Surrogate-model predictions

NaHoS2(0001)/CaF2(111) stack | ML-predicted r2SCAN+rVV10 | work of separation 0.45 J/m²
PtGe2(110)/Cu2ZnSiTe4(001) stack | ML-predicted r2SCAN+rVV10 (remark: this method failed a lab check: work of separation) | work of separation 0.83 J/m²
As(0001)/Tb2O2Te(101) stack | ML-predicted r2SCAN+rVV10 (remark: this method failed a lab check: work of separation) | work of separation 0.45 J/m²
YGa2(10-11)/Ag(111) stack | ML-predicted r2SCAN+rVV10 | work of separation 1.94 J/m²
Ru(10-11)/IrGe4(10-10) stack | ML-predicted r2SCAN+rVV10 | work of separation 3.35 J/m²
Zr(0001)/hexagonal Co(10-10) stack | ML-predicted r2SCAN+rVV10 | work of separation 4.49 J/m²
CaBr2(110)/hexagonal MoTe2(0001) stack | ML-predicted r2SCAN+rVV10 | work of separation 0.21 J/m²
Zr(0001) on Ni2Si(101) | ML-predicted r2SCAN+rVV10 (remark: this method has passed no lab check, and failed one on pairs that react) | work of separation 4.35 J/m²